Surrogate-model predictions

Compound; Method; Ideal work of separation (W_sep) [J m-2]
tetragonal FePt(101) grown on cubic V3Si(110); surrogate r2SCAN+rVV10; 4.37
Cmcm YGe3(010) on Pm-3n Nb3Te(100); surrogate r2SCAN+rVV10; 3.27
hexagonal Nb3Se4(11-20) grown on hexagonal close-packed Lu(0001); surrogate r2SCAN+rVV10; 2.4
orthorhombic Ta5B6(010) grown on orthorhombic Nb5B6(010); surrogate r2SCAN+rVV10; 6.43